Within ML-r2SCAN+rVV10, the orthorhombic SrV₂O₆(100)/rock-salt MgO(100) interface is found to have an interface dipole potential of 0.98 eV.

Within ML-r2SCAN+rVV10, the face-centered cubic Ag(110)/cuprite Cu₂O(110) interface is found to have an interface dipole potential of 0.05 eV.

Within ML-r2SCAN+rVV10, the orthorhombic BaZnF₄(010)/hexagonal WS₂(0001) interface is found to have an interface dipole potential of 0.05 eV.

Cmcm ZrSi2(010) on R-3m B6As(01-12) was studied in ML-r2SCAN+rVV10, where its interface dipole potential equals -0.45 eV.

the rhombohedral NaTlO₂(101̄4)/PbFCl-type LaSF(001) interface was studied in ML-r2SCAN+rVV10, where its interface dipole potential equals -1.57 eV.

the hexagonal BeO(112̄0)/monoclinic La₂Si₂O₇(001) interface was studied in ML-r2SCAN+rVV10, where its interface dipole potential equals 0.47 eV.

the cubic BaF₂(110)/tetragonal MgSiAs₂(110) interface was studied in ML-r2SCAN+rVV10, where its interface dipole potential equals -2.45 eV.

the cubic LaPd₃(100)/rhombohedral NaInSe₂(101̄4) interface was studied in ML-r2SCAN+rVV10, where its interface dipole potential equals 0.55 eV.